Properties predicted by machine learning (not calculations)

Calculations on Ba$_4$Cu$_3$Sn$_6$Bi$_3$Sb$_9$ [#8] with ML-r2SCAN (remark: without LO-TO splitting) yield a highest-frequency Γ mode without LO–TO splitting of 187 cm^-1.

With ML-PBEsol, we obtain for the In$_3$RhSn (201) surface [#65] a γ$_{surf}$ of 0.72 J m-2.